Surrogate-model predictions

Crystal	Symmetry	System	Method	Result
4H-carborundum	-	nearest-neighbor Zn(Si)–Ga(Si) pair	ML-hybrid DFT (HSE06)	E_b for neutral defects (energy cost of separating the pair) 0.28 eV
monoclinic hafnium(IV) oxide	P21/c	nearest-neighbor C(i)–S(O) pair	ML-hybrid DFT (HSE06)	E_b for S(O)× + C(i)•• → (S(O)-C(i))•• (energy cost of separating the pair) 1.04 eV
InGaZnO4	P2/m	Re on Zn's site next to interstitial In, an ordered alloy	ML-predicted hybrid DFT (HSE06)	E_b for neutral defects (energy cost of separating the pair) 0.85 eV
monoclinic gallium sesquioxide	-	nearest-neighbor Nb(Ga)–As(Ga) pair	estimated hybrid DFT (HSE06)	E_b for As(Ga)× + Nb(Ga)• → (As(Ga)-Nb(Ga))• (energy cost of separating the pair) 0.29 eV
wurtzite gallium mononitride	-	nearest-neighbor Ta(Ga)–Sn(Ga) pair	ML-predicted hybrid DFT (HSE06)	E_b for Sn(Ga)• + Ta(Ga)× → (Sn(Ga)-Ta(Ga))• (energy cost of separating the pair) 0.15 eV
hexagonal germanium(IV) oxide	-	nearest-neighbor Zn(Ge)–P(Ge) pair	ML-estimated hybrid DFT (HSE06)	E_b for P(Ge)• + Zn(Ge)× → (P(Ge)-Zn(Ge))• (energy cost of separating the pair) 0.71 eV
zinc-blende indium monophosphide	-	nearest-neighbor O(P)–B(In) pair	ML-predicted hybrid DFT (HSE06)	E_b for B(In)× + O(P)× + e⁻ → (B(In)-O(P))′ (energy cost of separating the pair) 0.42 eV
rock-salt magnesium monoxide	-	nearest-neighbor Cl(i)–Ti(Mg) pair	estimated hybrid DFT (HSE06)	E_b for Ti(Mg)• + Cl(i)• → (Ti(Mg)-Cl(i))•• (energy cost of separating the pair) 0.36 eV
red copper oxide	Pn-3m	nearest-neighbor N(O)–Mn(Cu) pair	ML-predicted hybrid DFT (HSE06)	E_b for Mn(Cu)• + N(O)′ → (Mn(Cu)-N(O))× (energy cost of separating the pair) 1.06 eV
α-Al2O3	R-3c	As on O's site next to I on O's site	ML-estimated hybrid DFT (HSE06)	E_b for Fermi level at the valence band maximum (energy cost of separating the pair) -1.9 eV
wurtzite zinc monoxide	P63mc	nearest-neighbor Va(Zn)–Mo(Zn) pair	ML-estimated hybrid DFT (HSE06)	E_b for Mo(Zn)•• + Va(Zn)′′ → (Mo(Zn)-Va(Zn))× (energy cost of separating the pair) 2.17 eV
diamond cubic Si	Fd-3m	Ag on Si's site next to Te on Si's site	ML-estimated hybrid DFT (HSE06)	E_b for Ag(Si)× + Te(Si)•• → (Ag(Si)-Te(Si))•• (energy cost of separating the pair) 0.98 eV
diamond-cubic germanium	Fd-3m	nearest-neighbor Be(i)–Sn(Ge) pair	ML-hybrid DFT (HSE06)	E_b for Sn(Ge)× + Be(i)× → (Sn(Ge)-Be(i))× (energy cost of separating the pair) 0.16 eV
monoclinic ZrO2	P21/c	W on Zr's site next to interstitial Na	ML-predicted hybrid DFT (HSE06)	E_b for W(Zr)′ + Na(i)′ → (W(Zr)-Na(i))′′ (energy cost of separating the pair) 0.54 eV
BN	F-43m	F on N's site next to S on N's site	estimated hybrid DFT (HSE06)	E_b for Fermi level at the conduction band minimum (energy cost of separating the pair) 2.33 eV
zinc-blende ZnS	F-43m	nearest-neighbor Va(S)–Te(S) pair	ML-estimated hybrid DFT (HSE06)	E_b for Fermi level at the conduction band minimum (energy cost of separating the pair) 0.32 eV
β-trisilicon tetranitride	-	nearest-neighbor C(i)–Ge(Si) pair	estimated hybrid DFT (HSE06)	E_b for neutral defects (energy cost of separating the pair) 0.27 eV
w-aluminium nitride	-	nearest-neighbor C(i)–Li(Al) pair	surrogate hybrid DFT (HSE06)	E_b for Li(Al)′′ + C(i)• → (Li(Al)-C(i))′ (energy cost of separating the pair) 2.37 eV
rutile titanium(IV) oxide	P42/mnm	nearest-neighbor O(i)–Va(Ti) pair	ML-predicted hybrid DFT (HSE06)	E_b for Fermi level at the host's own trapped hole's level (energy cost of separating the pair) 1.28 eV
ordered Hf0.5Zr0.5O2	Pc	nearest-neighbor Mn(Hf)–Mg(Hf) pair, compositionally ordered alloy	ML-estimated hybrid DFT (HSE06)	E_b for Mg(Hf)′ + Mn(Hf)× → (Mg(Hf)-Mn(Hf))′ (energy cost of separating the pair) 0.62 eV
alpha-quartz silicon(IV) oxide	-	nearest-neighbor K(i)–F(i) pair	surrogate hybrid DFT (HSE06)	E_b for F(i)× + K(i)• → (F(i)-K(i))• (energy cost of separating the pair) 0.4 eV
cubic zinc telluride	-	nearest-neighbor Nb(Zn)–Ca(Zn) pair	ML-hybrid DFT (HSE06)	E_b for Ca(Zn)× + Nb(Zn)× → (Ca(Zn)-Nb(Zn))× (energy cost of separating the pair) 0.1 eV
carbon	Fd-3m	nearest-neighbor Li(i)–C(i) pair	estimated hybrid DFT (HSE06)	E_b for C(i)× + Li(i)• → (C(i)-Li(i))• (energy cost of separating the pair) 2.14 eV
hafnon (hafnium(IV) silicate)	-	nearest-neighbor Va(Si)–Be(Hf) pair	ML-hybrid DFT (HSE06)	E_b for Be(Hf)• + Va(Si)× → (Be(Hf)-Va(Si))• (energy cost of separating the pair) 1.81 eV